Estimates, from a fitted model

ML-estimated volume per atom [Å^3]:
Pr2S3Cu9P7 = 16.1
Cs2GeCl4 = 35
Mn₂H₆PbCN₂O₁₀ = 10.6
Pr₄InSi₄S₂ = 23
RbV₉.₈Fe₀.₂S₁₆ [P2, no. 3] = 17.7
Sr3TmRhO6 = 14.1
Ho₂Ni₃Ge₅ [C2/c, no. 15] = 16.4
TlRb₂MgO₂ [I4mm, no. 107] = 22
ZnSbRh₂ = 14.9
MnH₁₂P₆Pb₈O₈Cl₉ [P2/c, no. 13] = 17.8
CrC₅IO₅ = 18.8
CeMgTiZn3 = 19.5
AgYHfO₄ = 13.9
Sc₂ZnCa₅B₂ = 27
Li₃Zn₂BiO₆ = 10.5
CsZn0.2Mn0.8As = 30
Pd₄Os₂H₉ [P1̄, no. 2] = 8.2
NaGaAsO₄F = 11.7
VNiTe = 17.1
YTi₀.₉₆Si₀.₀₄O₃ = 11.5
MgZnSiO₄ = 11.3
V₂Co₂S₂O₁₁ = 12.1
CsMnMo₃H₃S₆ = 19.9
Ga₁.₂₆Fe₀.₇₄O₃ = 10.4
Li₄.₇₂Ga₀.₂₈TeO₆ = 9.2
SrCoSiO₆ = 12.4
RbIn6Se7 = 29
K₂NiPO₄F = 14.0
Na₄Zr₂Ti₃S₁₂ = 21
LiBeAsO₄ [Cc, no. 9] = 10.6
K6Rb2MnW6H24O36 [R-3m] = 12.4
NdH7CSe2NO8 = 11.1